crystal	symmetry	method	absorption cross section per unit volume of a small sphere in water from 400 to 700 nm [μm²/μm³]
Ni₂Zn₂Y	I4/mmm, #139	ML-r2SCAN meta-GGA	19.8
Mg3Ag12Pt	P4/mmm	ML-r2SCAN meta-GGA	32.7
Zr₃Y₃Te₆CN	P2₁/m, #11	ML-r2SCAN meta-GGA	10.9
AlCr₈Nb₂V	R3m, #160	ML-r2SCAN meta-GGA	8.23
AlGa₃Pt₄Zr₂	P4̄m2, #115	ML-r2SCAN meta-GGA	15.4
ZrTiGeC	P6̄m2, #187	ML-r2SCAN meta-GGA	13.3
YbGe₃Ga₇	R3̄c, #167	ML-r2SCAN meta-GGA	7.44
GaCu₂Sb	Pmmn, #59	ML-r2SCAN meta-GGA	11.3
La₆SiSe₂S₃	C2/m, #12	ML-r²SCAN+rVV10	21.7
Sn₃Cu₂Ga₄MgLaSr	I4/mmm, #139	ML-r2SCAN meta-GGA	12.7
Ta₃Te₄	C2/m, #12	ML-r²SCAN+rVV10	10.7
DyAg10Si2	P4/nmm	ML-r2SCAN meta-GGA	25.2
AlPtIn₂Sr	Cmmm, #65	ML-r2SCAN meta-GGA	18.1
PtRhSr	Imma, #74	ML-r2SCAN meta-GGA	20.3
Ti₄Zr₂₀Sb₃N₂₁	Pm, #6	ML-r2SCAN meta-GGA	22.5
Ni₃Mg₂Sr	P6/mmm, #191	ML-r2SCAN meta-GGA	23.6
Mg₄InAg	P2₁/m, #11	ML-r2SCAN meta-GGA	7.24
Zn₃In₆Si₃Ni₆B	P4/mmm, #123	ML-r2SCAN meta-GGA	14.5
Cu₂Ti₃Si	P4/mmm, #123	ML-r2SCAN meta-GGA	15.9
Ru₂Sn₅In₁₀MnCa₆	I4/mmm, #139	ML-r2SCAN meta-GGA	14.8
Sc₆Te₅Bi	Immm, #71	ML-r2SCAN meta-GGA	15.6
Ta₂LaY₆	Immm, #71	ML-r2SCAN meta-GGA	17.4
BiIr₂Pd₃	C2/m, #12	ML-r2SCAN meta-GGA	12.5
Sn₂Ag₂MgBa	P3̄m1, #164	ML-r2SCAN meta-GGA	14.8